Machine-learning estimates, not calculations

formula; symmetry; system; theory; result
HfO2 (hafnia); Pca21; Mn–Sc complex (Mn_i–Sc_Hf); ML-DFT-HSE06; association energy (positive if bound) for Sc_Hf[-1] + Mn_i[0] ⇌ (Sc_Hf–Mn_i)[-1] 0.22 eV
4H-SiC; P63mc; Ge on Si's site next to interstitial H; ML-DFT-HSE06; association energy (positive if bound) for p-type limit, EF = Ev 0.14 eV
low quartz (silica); -; P–B complex (P_O–B_Si); estimated DFT-HSE06; association energy (positive if bound) for p-type limit, EF = Ev 5.32 eV